Rough figures, taken from calculations and perturbed at random

rhombohedral LaAlO3, nearest-neighbor pair of Sr replacing a La atom and substitutional Mg on the Al sublattice by approximate HSE06 → E_C − ε(0/-2) 4.98 eV